Machine-learning estimates, not calculations

When P63/mmc MnAs(10-10) on C2/c BiO2(001) is calculated with ML-estimated r²SCAN+rVV10 (remark: this method failed a lab check: work of separation), the work of separation is 1.5 J/m².
We ran ML-estimated r²SCAN+rVV10 on cubic AuZn(100)/cubic Ar(111) (remark: this method failed a lab check: work of separation) and found that its work of separation is 0.2 J/m².